compound  space group  method  remark  maximum zone-center phonon frequency (no LO-TO splitting) [cm⁻¹]
HfW3  P4/mmm  ML-r2SCAN meta-GGA  without LO-TO splitting  218
SrHg4O5  I-4  ML-r2SCAN meta-GGA  without LO-TO splitting  533
NiRbKF₄  P3, No. 143  ML-r2SCAN meta-GGA  without LO-TO splitting  457
Cd₂S₃  Cmc2₁, No. 36  ML-r2SCAN+rVV10  without LO-TO splitting  448
TaCuO₄  Imma, No. 74  ML-r2SCAN+rVV10  without LO-TO splitting  872
Mn₂In₂O₇  Cmcm, No. 63  ML-HSE06 hybrid DFT  without LO-TO splitting  787
MgGa2TiO6  Imma  ML-r2SCAN meta-GGA  without LO-TO splitting  770
cadmium orthovanadate (Cd₃V₂O₈)  R3̄m, No. 166  ML-r2SCANh  without LO-TO splitting  911
BaSbMnF6  P-3  ML-r2SCANh  without LO-TO splitting  453
Sr2ThZrO6  P21/c  ML-r2SCAN meta-GGA  without LO-TO splitting  723
Mg₃ScN₃  P6₃/mmc, No. 194  ML-r2SCAN meta-GGA  without LO-TO splitting  716
Ba2Al2Se5  P4212  ML-r2SCAN+rVV10  without LO-TO splitting  434
SrGe7Te17W  P21  ML-r2SCAN+rVV10  without LO-TO splitting  263
ZnLuMo3O8  Cc  ML-r2SCAN+U  without LO-TO splitting  722
SnGa₃MgP₅  C222₁, No. 20  ML-r2SCAN+rVV10  without LO-TO splitting  404
NaMgP  F4̄3m, No. 216  ML-r2SCAN meta-GGA  without LO-TO splitting  288
MgTi₄V₆O₂₄  R3̄, No. 148  ML-r2SCAN meta-GGA  without LO-TO splitting  1046
Ni₄Ga₂ZnVO₉  I4/m, No. 87  ML-r2SCAN meta-GGA  without LO-TO splitting  630
YAgCaS₃  C2, No. 5  ML-r2SCAN meta-GGA  without LO-TO splitting  292
ZnTiRaTeS₄  Pnma, No. 62  ML-r2SCANh  without LO-TO splitting  442
chromium metaphosphate (CrP₃O₉)  P6̄c2, No. 188  ML-r2SCAN+U  without LO-TO splitting  1350
ReSb₂WO₁₂  P6₃/m, No. 176  ML-r2SCAN meta-GGA  without LO-TO splitting  1032
Sc₃GeS₂  Immm, No. 71  ML-r2SCAN meta-GGA  without LO-TO splitting  305
ScK₂F₅  C2/m, No. 12  ML-r2SCAN+U  without LO-TO splitting  537
Mg₂Y₃As₄  C2/m, No. 12  ML-r2SCAN+rVV10  without LO-TO splitting  324
WSc₂Pb₃O₉  P3̄m1, No. 164  ML-r2SCANh  without LO-TO splitting  857
Ca2TaWO6  Fm-3m  ML-r2SCAN+U  without LO-TO splitting  834
CdCaRbKF₆  Pm, No. 6  ML-r2SCAN meta-GGA  without LO-TO splitting  466
MoMg₂O₅  P1, No. 1  ML-r2SCAN+U  without LO-TO splitting  941
Ba7Ru(BO3)6  R-3  ML-r2SCAN+U  without LO-TO splitting  1310
ZrMn₂Se₄  P4₁22, No. 91  ML-r2SCANh  without LO-TO splitting  258
ThNi₂F₃  Pm, No. 6  ML-PBEsol+U  without LO-TO splitting  440